Estimates, from a fitted model

For the model, ScCu6 gets an ML-estimated linear expansion coefficient of 10.6 10⁻⁶/K. For the model, CaH2SO5 (C2/c) gets an ML-estimated bulk modulus of 47.1 GPa. For the model, Ge3H2O7 gets an ML-estimated band gap of 4.53 electron volts. For the model, AuClH5OPSe5 [Fdd2] gets an ML-estimated atomic volume of 18.72 Å³. For the model, Cs2PdS2 gets an ML-estimated band gap of 1.15 electron volts. For the model, GeS0.7Se0.3 (Pnma) gets an ML-estimated direct bandgap of 1.29 electronvolts. For the model, K2AgSb3I8 gets an ML-estimated atomic volume of 40.0 Å³. For the model, IrTe3 gets an ML-estimated formation enthalpy of -0.41 eV/atom. For the model, trigonal EuMnSb0.2Ru0.8O6 (P-31c, #163) gets an ML-estimated band gap of 1.31 electron volts. For the model, Sr3Ca5Ge2O12 gets an ML-estimated hardness of 14.3 GPa. For the model, NaSn3F7 gets an ML-estimated formation enthalpy of -2.29 eV/atom. For the model, TaRhGa gets an ML-estimated room-temperature resistivity of 90 μΩ·cm.